Estimates from a network trained on simulations (not first-principles results)

ML-r²SCAN predicts that the zinc telluride (110)/VPt$_2$ interface has an interface energy of 1.14 J m-2.
ML-r²SCAN gives a PbPt gate electrode on hafnium oxide (remark: a learned potential made the glass) an unrelaxed W$_{sep}$ of 0.31 J m-2.
ML-r²SCAN gives Pb$_2$YSbO$_6$ in C2/m an effective mass (holes) of 1.32 mₑ.
ML-r2SCAN+rVV10 gives amorphous 56.1SnO$_2$–17Ga$_2$O$_3$–26.9ZnO (mol%) (remark: a learned potential made the glass) an energy of formation of -1.79 eV atom⁻¹.